Estimated by a model fitted to DFT

{"compound": "NaCl-type potassium iodide (110) with a rhombohedral KSmS2 (10-14) overlayer", "method": "surrogate r2SCAN+rVV10", "work of separation [J/m²]": 0.29}
{"compound": "I4/mmm SrGa4(101) on P63/mmc Co(0001)", "method": "surrogate r2SCAN+rVV10", "work of separation [J/m²]": 3.02}
{"compound": "rhenium (0001)/zinc fluoride (110) interface", "method": "surrogate r2SCAN+rVV10", "remark": "this method failed a lab check: a work of adhesion's change between two substrates", "work of separation [J/m²]": 0.84}
{"compound": "Pm-3m RuAl(111) on R-3 MgPSe3(0001)", "method": "surrogate r2SCAN+rVV10", "remark": "this method failed a lab check: work of separation", "work of separation [J/m²]": 2.47}
{"compound": "monoclinic HZO (10-2) [ferroelectric hafnia (210)] with a tetragonal CuBSe2 (101) overlayer", "method": "surrogate r2SCAN+rVV10", "work of separation [J/m²]": 1.26}
{"compound": "hexagonal magnesium diboride (10-10) with an orthorhombic nickel germanide (001) overlayer", "method": "surrogate r2SCAN+rVV10", "work of separation [J/m²]": 2.75}
{"compound": "Fm-3m Ag(100) on Pnma AlO2H(100)", "method": "surrogate r2SCAN+rVV10", "remark": "this method failed a lab check: work of separation", "work of separation [J/m²]": 0.43}
{"compound": "P63/mmc Ti2InN(0001) on Pbcn Mo2C(101)", "method": "surrogate r2SCAN+rVV10", "work of separation [J/m²]": 4.86}
{"compound": "CuZn (110)/dimolybdenum boride (101) interface", "method": "surrogate r2SCAN+rVV10", "remark": "this method has passed no lab check, and failed one on pairs that react", "work of separation [J/m²]": 3.5}
{"compound": "half-Heusler ThNiSn (110) with a cubic V3Ge (110) overlayer", "method": "surrogate r2SCAN+rVV10", "remark": "this method failed a lab check: work of separation", "work of separation [J/m²]": 3.23}
{"compound": "L12 ThRh3 (111) with a face-centered cubic rhodium (111) overlayer", "method": "surrogate r2SCAN+rVV10", "work of separation [J/m²]": 4.12}
{"compound": "P-62m Pt2Ge(10-10) on Fm-3m Ir(111)", "method": "surrogate r2SCAN+rVV10", "work of separation [J/m²]": 3.76}
{"compound": "P63/mmc VP(10-10) on P4/mbm YB4(001)", "method": "surrogate r2SCAN+rVV10", "work of separation [J/m²]": 2.37}
{"compound": "Pnma Sr2Sn(001) on I4/mmm Cs2HgO2(001)", "method": "surrogate r2SCAN+rVV10", "work of separation [J/m²]": 0.61}
{"compound": "Cmcm BaZnOS(010) on I4/mcm KN3(001)", "method": "surrogate r2SCAN+rVV10", "work of separation [J/m²]": 0.53}
{"compound": "body-centered cubic niobium (110) with an α-V3S (101) overlayer", "method": "surrogate r2SCAN+rVV10", "work of separation [J/m²]": 3.97}
{"compound": "ferroelectric orthorhombic hafnium oxide (100) with a tetragonal MnIr (112) overlayer", "method": "surrogate r2SCAN+rVV10", "remark": "this method failed a lab check: work of separation", "work of separation [J/m²]": 1.79}
{"compound": "cubic cesium tellurium chloride (100) with a face-centered cubic rhodium (100) overlayer", "method": "surrogate r2SCAN+rVV10", "remark": "this method failed a lab check: work of separation", "work of separation [J/m²]": 0.43}
{"compound": "I-42m Cu2CdSiTe4(110) on I-42m Cu2ZnSiTe4(110)", "method": "surrogate r2SCAN+rVV10", "work of separation [J/m²]": 1.18}
{"compound": "orthorhombic dicalcium silicide (011) with an orthorhombic nickel monosilicide (111) overlayer", "method": "surrogate r2SCAN+rVV10", "remark": "this method failed a lab check: work of separation", "work of separation [J/m²]": 2.19}
{"compound": "monoclinic Pd7Se2 (001) with a D03 triiron silicide (100) overlayer", "method": "surrogate r2SCAN+rVV10", "work of separation [J/m²]": 3.75}
{"compound": "tetragonal InGaSb2 (100) [zincblende (110)] with an orthorhombic tetraindium tritelluride (010) overlayer", "method": "surrogate r2SCAN+rVV10", "work of separation [J/m²]": 0.43}
{"compound": "cubic AuZn (100) with a B1 holmium arsenide (100) overlayer", "method": "surrogate r2SCAN+rVV10", "work of separation [J/m²]": 1.68}
{"compound": "tetragonal Zr3Ge (100) with a cubic trimolybdenum silicide (100) overlayer", "method": "surrogate r2SCAN+rVV10", "work of separation [J/m²]": 4.11}